Neural-network predictions for real and hypothetical materials (not simulated directly)

| formula | space group | functional | result |
|---|---|---|---|
| tetragonal TiMnAl5 | P4/mmm | ML-r2SCAN | maximum spin moment within an atomic sphere 2.52 μB |
| monoclinic HfP2Se7 | C2/m | ML-r²SCAN+rVV10 | hole effective mass along the c axis 1.60 mₑ |